These calculated values have been blurred a little, so none is exact

formula, symmetry, system, functional, remark, result
wurtzite GaN, -, F interstitial with an interstitial F atom as its nearest neighbour, approximate HSE06, the host may rearrange around F_i–F_i(0); F_i can rearrange into a lower defect, E_B (neutral) 2.16 eV
alpha-Al2O3, R-3c, Hf occupying one Al site paired with the Ge-on-Al substitution at nearest-neighbour distance, approximate HSE06, -, binding energy (positive if they attract) (Ge_Al(+1) + Hf_Al(+1) → Ge_Al–Hf_Al(+2)) -0.88 eV
zinc-blende GaAs, F-43m, vacancy of As next to interstitial H, approximate HSE06, v_As–H_i can rearrange into a lower defect; v_As can rearrange into a lower defect, binding energy when E_F lies at mid-gap 1.63 eV
polar orthorhombic HfO2, -, nearest-neighbor pair of N substituting for O and C in place of one O atom, approximate HSE06, the host may rearrange around C_O(+4), binding energy (positive if they attract) (C_O(+4) + N_O(-1) → C_O–N_O(+3)) 2.79 eV
bulk hexagonal BN, -, nearest-neighbour pair of a single C atom replacing N and an empty N lattice site, approximate HSE06, C_N–v_N(+2) has rearranged away from the named sites, "complex binding energy, C_N(+1) + v_N(+1) → C_N–v_N(+2) 0.7 eV"
3C-SiC, F-43m, nearest-neighbour configuration of a single N atom replacing C and B occupying one Si site, approximate HSE06, -, stabilization energy of the pair in B_Si(-1) + N_C(+1) → B_Si–N_C(0) 1.13 eV
wurtzite AlN, -, carbon atom occupying a nitrogen site paired with a hafnium atom occupying an aluminum site, approximate HSE06, -, binding energy of the neutral pair 3.93 eV
hexagonal La2O3, P-3m1, single Ge atom replacing La immediately neighbouring Al occupying one La site, approximate HSE06, -, binding energy of the -3 complex 0.68 eV
silicon, -, nearest-neighbour pair of an interstitial Li atom and substitutional Zn on the Si site, approximate HSE06, -, binding energy of the pair in charge state 0 1 eV
cubic Y2O3, -, Ge_Y-O_i pair, approximate HSE06, the host may rearrange around Ge_Y–O_i(+3), binding energy with the Fermi level at the host's own trapped hole's level 0.5 eV
HfZrO4, Pc, "substitutional Sc on the Hf sublattice paired with Sc at a Hf site, an ordered alloy", approximate HSE06, the host may rearrange around Sc_Hf–Sc_Hf(+1); the host may rearrange around Sc_Hf(+1), charge-conserving binding energy for Sc_Hf(0) + Sc_Hf(+1) → Sc_Hf–Sc_Hf(+1) 1.01 eV
β-Si3N4, -, Al_Si-O_i complex, approximate HSE06, -, binding energy (Fermi level at the valence band's top) 0.46 eV
tetragonal SrTiO3, I4/mcm, 1NN complex of an interstitial H atom with a vacant Ti site, approximate HSE06, "sensitive to the host's soft mode; the perfect host can distort, which the reference lacks; v_Ti can rearrange into a lower defect", binding energy associated with v_Ti(-4) + H_i(+1) → v_Ti–H_i(-3) 1.42 eV
orthorhombic Si2N2O, -, nearest-neighbour pair of the V_O defect and C occupying one N site, approximate HSE06, -, binding energy (positive if they attract) (C_N(-1) + v_O(0) → C_N–v_O(-1)) 0.29 eV
bulk 2H-WS2, -, O substituting for S paired with a H_i interstitial, approximate HSE06, -, binding energy at E_F = mid-gap 0.73 eV
alpha-quartz SiO2, -, "extra, interstitial lithium atom beside a sulfur atom occupying an oxygen site", approximate HSE06, the host may rearrange around S_O–Li_i(-1); the host may rearrange around Li_i(-1), energy gain upon S_O(0) + Li_i(-1) → S_O–Li_i(-1) 0.46 eV
β-Ga2O3, -, extra O atom between lattice sites with a single Al atom replacing Ga as its nearest neighbour, approximate HSE06, the host may rearrange around Al_Ga–O_i(+2), fixed-charge binding energy (q = +2) 0.26 eV